Machine-learning estimates, not calculations

With estimated HSE06, we obtain for Cu on Hf's site next to Si on Hf's site in HfO2 [Pca21] a binding energy (positive if they attract) (Fermi level at the conduction band's bottom) of -0.14 eV.